We used a machine-learned model to estimate what the named method would give for every value below; these are not calculations or measurements. Some random noise has been added.

Turning to the Mn_i defect where Cu meets Si(111) (remark: an idealized interface), the estimated r2SCAN segregation energy amounts to -1.7 eV.
For the dopant segregation energy (positive if the dopant prefers the semiconductor interior to every interface site) of substitutional Se sitting between the TiCu2Al film and the Si(110) surface (remark: an idealized interface), estimated r2SCAN yields -2.79 eV.
The estimated r2SCAN result for the segregation energy (energy change on moving the dopant from inside the semiconductor to its most stable interface site) of the Co interstitial at an interface site in the Sn/Ge(001) stack (remark: an idealized interface) is -2.22 eV.
Next is Hf at an interstitial site at the interface that Si(110) forms with Ga (remark: an idealized interface), where estimated r2SCAN puts the interface segregation energy at -2.9 eV.
If you need the segregation energy per atom (most stable interface position minus a position inside the semiconductor) for an interstitial Ni atom placed at the Nb3Rh (relaxed from COD 1538197)-on-SiGe(110) interface (remark: an idealized interface), estimated r2SCAN gives -2.9 eV.
Here the segregation energy per atom (most stable interface position minus a position inside the semiconductor) for the S_Si substitutional defect at the Ba/Si(001) interface (remark: an idealized interface) is given by estimated r2SCAN as about -2.4 eV.
Estimated r2SCAN interfacial segregation energy for C on the Si sublattice at the interface of Pd2Ge on Si(111) (remark: an idealized interface): -0.3 eV.
We report the estimated r2SCAN interface segregation energy (referenced to the dopant inside the semiconductor, negative if the best interface site attracts it) for the ZrSi2 (C49)/Si(110) heterointerface hosting a single W interstitial (remark: an idealized interface) as -2.8 eV.
Q: What is the estimated r2SCAN dopant segregation energy (positive if the dopant prefers the semiconductor interior to every interface site) for Te on the Ge sublattice at the interface of Ge(001) with an overlayer of MgGa2 (remark: an idealized interface)? A: about -1.6 eV.
Here the interface segregation energy (referenced to the dopant inside the semiconductor, negative if the best interface site attracts it) for the C_i defect at the junction of amorphous Mg0.8Al0.2O1.1 and Si(001) (remark: an idealized interface; a learned potential made the glass) is given by estimated r2SCAN as about 0.11 eV.
Here the minimum segregation energy (interface minus semiconductor interior, at the most favourable site) for an interstitial O atom at the LaGe/SiGe(110) interface (remark: an idealized interface) is given by estimated r2SCAN as about -3.7 eV.
With exchange and correlation described by estimated r2SCAN, the segregation energy (minimum dopant energy over interface sites minus its energy within the semiconductor) for Al occupying one Si site placed at the Nb3Ge-on-Si(001) interface (remark: an idealized interface) is about -1.3 eV.
